Output of a DFT surrogate for known or invented materials:

1. CaPdI6 [P-31c]: ML-r²SCAN + spin-orbit coupling valence spin splitting 0.00 meV
2. orthorhombic S5 Sb1 Sc2 [Imm2]: ML-r²SCAN+rVV10 and r²SCAN electron polaron mass 0.96 m_e
3. MnY2Au4In [R-3m]: ML-r²SCAN elastic constant (C44) 22.3 GPa
4. FeNi24Sb3Te4 [R-3]: ML-r²SCAN elastic constant (C44) 52.0 GPa